However they are worded, all statements below give machine-learned estimates of the named method's results, not calculations or measurements. Some random noise has been added.

ML-predicted r2SCAN predicts the segregation energy per atom (most stable interface position minus a position inside the semiconductor) for the P_Si substitutional defect at the interface of MoAl5 on Si(111) (remark: an idealized interface) to be about -1.18 eV.
The ML-predicted r2SCAN+rVV10 number for the interfacial work of separation of the Pt(111)-on-CuAl2-type Ni2B(101) interface carrying 1.3e15 H atoms per square centimetre (remark: this method has passed no lab check, and failed one on pairs that react) is 3.0 J/m².
The predicted work of separation after relaxation for the Co(0001)/tetragonal zirconia-type ZrO2(101) interface with H at an areal density of 11.0 nm^-2 (remark: not checked against measurements), using ML-predicted r2SCAN, is about 0.2 J/m².
In the case of substitutional P at the interface that Si(001) forms with Rh (remark: an idealized interface), the interfacial dopant segregation energy from ML-predicted r2SCAN is about -1.1 eV.
Question: For Al on the Si sublattice at the junction of Zr2Si and Si(111) (remark: an idealized interface), what is the interface segregation energy (lowest-energy interface site minus semiconductor bulk site) in ML-predicted r2SCAN? Answer: -0.89 eV.
For a system consisting of the Tl(0001)/MgB2(10-11) (aluminium diboride structure) interface with H impurities at 3.7e14 cm⁻² (remark: this method has passed no lab check, and failed one on pairs that react), the ML-predicted r2SCAN+rVV10 relaxed interfacial work of separation is 0.89 J/m².
Entry for an extra Ti atom between lattice sites in the first coordination shell of Ag at a site normally held by Ga in zinc-blende GaAs: ML-predicted HSE06 neutral binding energy (referenced to the two isolated neutral defects, positive if pairing is favoured) = 2.5 eV.
The short answer is that the ML-predicted r2SCAN interface segregation energy (lowest-energy interface site minus semiconductor bulk site) for the Te_Si substitutional defect where amorphous Hf0.5Zr0.5O1.45N0.36 meets Si(001) (remark: an idealized interface; a learned potential made the glass) is about -1.25 eV.
We consider a substitutional Te atom at the Si(111) face beneath a layer of TiAl3 (remark: an idealized interface), for which the ML-predicted r2SCAN segregation energy (energy change on moving the dopant from inside the semiconductor to its most stable interface site) is about -1.8 eV.
Evaluating the binding energy (energy released when two neutral defects form a neutral pair) for the nearest-neighbour pair of an extra Zr atom between lattice sites and an interstitial Mo atom in hexagonal La2O3 with ML-predicted HSE06 gives 0.4 eV.
The ML-predicted r2SCAN functional places the work of separation (relaxed separated slabs minus the joined interface, per unit area, with the impurity on its preferred side) for Ti-ended Mn5Si3-type Ti5Si3(0001) covered first with Cl impurities at 9.8e14 cm⁻² and then with Cr(110) (remark: not checked against measurements) at 0.6 J/m2.
The ML-predicted HSE06 result for the neutral binding energy (referenced to the two isolated neutral defects, positive if pairing is favoured) of InGaZnO4 containing Ti substituting for Ga and interstitial Mn as nearest neighbours is 0.52 eV.
